Machine-learning estimates, not calculations

According to estimated hybrid DFT (HSE06), K_Hf–Ba_Hf in monoclinic HfO2 (P21/c, no. 14) has a binding energy Eb (> 0 is attractive) for Ba_Hf (q = -2) + K_Hf (q = -1) ⇌ (Ba_Hf–K_Hf) (q = -3) of 1.1 eV.
At the estimated hybrid DFT (HSE06) level, Na_Zr–Ge_Zr in monoclinic ZrO2 (P21/c, no. 14) shows a binding energy Eb (> 0 is attractive) for Ge_Zr (q = 0) + Na_Zr (q = -1) ⇌ (Ge_Zr–Na_Zr) (q = -1) of 0.93 eV.
At the estimated hybrid DFT (HSE06) level, Lu_Si–C_Si in diamond cubic Si (Fd-3m, no. 227) shows a binding energy Eb (> 0 is attractive) for C_Si (q = 0) + Lu_Si (q = -1) ⇌ (C_Si–Lu_Si) (q = -1) of 1.02 eV.
At the estimated hybrid DFT (HSE06) level, Pt_Si–N_C in 4H-SiC shows a binding energy Eb (> 0 is attractive) for N_C (q = +1) + Pt_Si (q = 0) ⇌ (N_C–Pt_Si) (q = +1) of 0.61 eV.
According to ML-estimated hybrid DFT (HSE06), Ba on B's site next to S on N's site in BN (F-43m) has a binding energy Eb (> 0 is attractive) for Fermi level in the middle of the gap of 0.89 eV.
At the ML-estimated hybrid DFT (HSE06) level, Si_Ge–Au_Ge in α-Ge shows a binding energy Eb (> 0 is attractive) for Au_Ge (q = -1) + Si_Ge (q = 0) ⇌ (Au_Ge–Si_Ge) (q = -1) of -0.02 eV.
According to ML-estimated DFT (r2SCAN), Pd migration by the vacancy mechanism in ZrN (Fm-3m) (rock-salt, on N's site, paired with a vacancy of N) has a migration barrier of 4.09 eV.
According to ML-predicted hybrid DFT (HSE06), S_C–In_C in cubic diamond (C) (remark: shallow levels aren't counted) has a (+/0) defect level below the bottom of the conduction band of 1.41 eV.
According to surrogate hybrid DFT (HSE06), Li on W's site next to Sr on W's site in 2H-WSe2 (P63/mmc) has a binding energy Eb (> 0 is attractive) for Li_W (q = -1) + Sr_W (q = -2) ⇌ (Li_W–Sr_W) (q = -3) of 1.13 eV.
According to estimated hybrid DFT (HSE06), a vacancy of Si next to interstitial N in α-quartz SiO2 (P3221) has a binding energy Eb (> 0 is attractive) for V_Si (q = -4) + N_i (q = -1) ⇌ (V_Si–N_i) (q = -5) of -1.51 eV.
According to surrogate hybrid DFT (HSE06), Ba_Sc–Al_Sc in cubic Sc2O3 has a binding energy Eb (> 0 is attractive) for Fermi level in the middle of the gap of 0.63 eV.
At the ML-hybrid DFT (HSE06) level, Na_Si–La_Hf in Hf1 O4 Si1 (I41/amd, no. 141) (remark: shallow levels aren't counted) shows a (0/-) defect level above the top of the valence band of 1.45 eV.
According to estimated DFT (r2SCAN), Mn diffusing interstitially in ordered ferroelectric Hf0.5Zr0.5O2 (Pc, no. 7) (q=+3) has a migration barrier of 2.21 eV.
At the surrogate DFT (r2SCAN) level, P diffusing interstitially in zinc-blende ZnSe (F-43m, no. 216) (q=+3) shows a migration barrier of 1.12 eV.
At the ML-predicted hybrid DFT (HSE06) level, the Sr–vacancy pair moving on the Zn sublattice in zinc-blende ZnS (F-43m, no. 216) (q=-2) shows a migration barrier of 1.72 eV.
According to ML-DFT (r2SCAN), Ge diffusing interstitially in zinc-blende AlAs (F-43m, no. 216) (q=+2) has a migration barrier of 1.47 eV.
At the surrogate hybrid DFT (HSE06) level, Ga_O–C_O in monoclinic Ga2O3 (remark: shallow levels aren't counted) shows a (5+/3+) defect level below the bottom of the conduction band of 2.87 eV.
At the ML-estimated hybrid DFT (HSE06) level, Mg_Ga–Fe_Ga in zinc-blende GaAs (remark: shallow levels aren't counted) shows a (0/-) defect level below the bottom of the conduction band of 1.2 eV.
According to ML-estimated hybrid DFT (HSE06), Y_Al–Fe_Al in rhombohedral perovskite LaAlO3 has a binding energy Eb (> 0 is attractive) for Fe_Al (q = 0) + Y_Al (q = 0) ⇌ (Fe_Al–Y_Al) (q = 0) of 0.08 eV.
At the surrogate hybrid DFT (HSE06) level, La_Sn–La_Sn in cassiterite (SnO2) shows a binding energy Eb (> 0 is attractive) for La_Sn (q = -1) + La_Sn (q = 0) ⇌ (La_Sn–La_Sn) (q = -1) of 0.52 eV.
According to estimated hybrid DFT (HSE06), Be on In's site next to Ca on Ga's site in InGaZnO4 (P2/m) (an ordered alloy) (remark: shallow levels aren't counted) has a (+/0) defect level above the top of the valence band of 0.45 eV.
At the surrogate hybrid DFT (HSE06) level, La_Zn–Al_Zn in Te1 Zn1 (F-43m, no. 216) (remark: shallow levels aren't counted) shows a (2+/0) defect level below the bottom of the conduction band of 0.03 eV.
At the surrogate hybrid DFT (HSE06) level, N on O's site next to interstitial Co in MgO (Fm-3m) shows a binding energy Eb (> 0 is attractive) for N_O (q = 0) + Co_i (q = +2) ⇌ (N_O–Co_i) (q = +2) of 1.32 eV.
At the ML-hybrid DFT (HSE06) level, Zr_In–P_In in CuAu-type In0.5Ga0.5As (ordered alloy structure) shows a binding energy Eb (> 0 is attractive) for P_In (q = 0) + Zr_In (q = +1) ⇌ (P_In–Zr_In) (q = +1) of 0.24 eV.
According to ML-hybrid DFT (HSE06), Ge on In's site next to Si on In's site in zinc-blende InP (F-43m) has a binding energy Eb (> 0 is attractive) for Fermi level at the conduction band minimum of -0.34 eV.
According to ML-predicted hybrid DFT (HSE06), V_Si–S_Si in zinc-blende Si0.5Ge0.5 (F-43m, no. 216) (ordered alloy structure) (remark: shallow levels aren't counted) has a (0/-) defect level above the top of the valence band of 0.7 eV.
At the ML-hybrid DFT (HSE06) level, F_i–N_O in cubic Y2O3 (Ia-3, no. 206) shows a binding energy Eb (> 0 is attractive) for N_O (q = 0) + F_i (q = -1) ⇌ (N_O–F_i) (q = -1) of 0.29 eV.
At the ML-predicted hybrid DFT (HSE06) level, Li_Al–F_O in α-Al2O3 (R-3c, no. 167) shows a binding energy Eb (> 0 is attractive) for F_O (q = +1) + Li_Al (q = 0) ⇌ (F_O–Li_Al) (q = +1) of 0.86 eV.
According to estimated DFT (r2SCAN), S migration by the interstitial mechanism in Y3Al5O12 (Ia-3d) (garnet, charge -2) has a migration barrier of 1.15 eV.
According to ML-estimated DFT (r2SCAN), the Lu–vacancy pair moving on the B sublattice in zinc-blende BAs (F-43m, no. 216) (q=+3) has a migration barrier of 3.72 eV.
At the surrogate hybrid DFT (HSE06) level, N_i–Hf_Ga in α-GaN (remark: shallow levels aren't counted) shows a (+/0) defect level above the top of the valence band of 1.7 eV.
According to ML-estimated hybrid DFT (HSE06), Mg_In–Cl_O in bixbyite In2O3 has a binding energy Eb (> 0 is attractive) for neutral defects of 2.7 eV.